Estimates for ideal, clean interfaces

formula  functional  remark  W_sep [J m-2]
SnO(001) covered by HfW₂(100)  ML-estimated r2SCAN+rVV10  this method failed a lab check: work of separation  2.34
P-6m2 WC(10-11) on Pm-3m YMg(110)  ML-estimated r2SCAN+rVV10  -  3.15
Rh₂P(100) covered by SrGa₄(112)  ML-estimated r2SCAN+rVV10  -  3.74
NiGe(001) covered by Pt₂Si(112)  ML-estimated r2SCAN+rVV10  -  2.79
LiB₃O₅(100) covered by Nb(110)  ML-estimated r2SCAN+rVV10  this method failed a lab check: work of separation  1.09
Ni(001)/orthorhombic perovskite-structured LaScO₃(001)  ML-estimated r2SCAN+rVV10  this method failed a lab check: a work of adhesion's change between two substrates  1.84
Ca₃BN₃(110) covered by Cr₃C(011)  ML-estimated r2SCAN+rVV10  this method failed a lab check: work of separation  3.18
trigonal Si₃N₄(101̄0) covered by Co₂FeAl(110)  ML-estimated r2SCAN+rVV10  this method failed a lab check: work of separation  1.99